Machine-learning estimates, not calculations

Be(0001) on C-ended WC(0001) (tungsten carbide structure) by ML-estimated r²SCAN+rVV10 (remark: this method has passed no lab check, and failed one on pairs that react) → W_sep 6.05 J/m2
Pnma Cr3C(010)/Fm-3m Ag(110) by ML-estimated r²SCAN+rVV10 → W_sep 3.06 J/m2
Fd-3m Ca2Nb2O7(110)/F-43m CdSe(110) by ML-estimated r²SCAN+rVV10 → W_sep 0.34 J/m2
P4/nmm TmOI(001)/Cmc2_1 HfGeTe4(010) by ML-estimated r²SCAN+rVV10 → W_sep 0.2 J/m2
Fm-3m TbAs(100) on Pnma PdSi(101) by ML-estimated r²SCAN+rVV10 → W_sep 1.5 J/m2
C2/m CoGe(110) on Fm-3m Ni(110) by ML-estimated r²SCAN+rVV10 → W_sep 3.84 J/m2
Fm-3m ThN(100) on F-43m AlAs(100) by ML-estimated r²SCAN+rVV10 (remark: this method failed a lab check: work of separation) → W_sep 1.86 J/m2
P-6m2 WC(10-10) on 6H SiC(10-10) by ML-estimated r²SCAN+rVV10 (remark: this method failed a lab check: work of separation) → W_sep 3.22 J/m2